Estimates, from a fitted model

Table. ML-estimated band gap [eV].
SnCs₂Br₃Cl₃: 3.52
Mn₀.₂₈Zn₀.₇₂SiN₂: 3.94
CoOF: 1.93
Ca3ScRhO6: 2.77
Bi2Te2.67S0.33: 0.22
ON₃: 4.17
La₀.₅₃Ga₀.₄₇As: 0.52
SnZn₂Te₂O₂: 1.19
Bi2Te0.81Se2.19: 0.24
Mn₂S₀.₀₂Se₀.₉₈Te (space group P6₃mc): 2.62
BiMn₃NdO₈: 1.12
BiLiSe₂: 0.21
CuTl₃Nb₂S₁₂: 1.23
Tl₄V₂S₁₁: 1.52
Si₀.₉Sn₀.₁: 0.88
Mg₂AgSe₄Ga: 2.45